orthorhombic SiAu2Zn5 [No. 71] / ML-DFT-r2SCAN / reflectance at the dip 63 %
Zr3AlIn2 [P4/mmm] / ML-DFT-r2SCAN / interband ε2 at 1.25 eV 19
cubic VPd [No. 229] / ML-DFT-r2SCAN / Re(ε) at 633 nm -1
Ba2S3 [C2/m] / ML-r2SCAN+rVV10 and r2SCAN / hole polaron effective mass 4 m_e
orthorhombic BaGa2O4 [No. 57] / ML-r2SCAN shifted to the HSE06 gap / absorption coefficient at 589 nm from direct transitions 0 per μm
triclinic Na3Mg2V11Ga9Ir [No. 1] / ML-DFT-r2SCAN / LSPR quality factor −ε′/ε″ (λ = 633 nm) 0.0
tetragonal PdTi2Si2 [No. 139] / ML-DFT-r2SCAN / elastic tensor component C11 196 GPa
tetragonal In2SnSe [No. 122] / ML-DFT-HSE06 / predicted direct band gap with SOC 0.1 eV
orthorhombic VMnCoZn [No. 47] / ML-DFT-r2SCAN / net magnetization 0.52 T
hexagonal BaPt4Zr6 [No. 187] / ML-DFT-r2SCAN / largest principal value of ωp 3.8 eV
Cd5As5P3N2 [Cmc21] / ML-r2SCAN shifted to the HSE06 gap / birefringence in the long-wavelength limit 0.15
tetragonal Zr3Ni4Si4 [No. 129] / ML-DFT-r2SCAN / density of states at the Fermi level with spin-orbit coupling 0.27 per eV per atom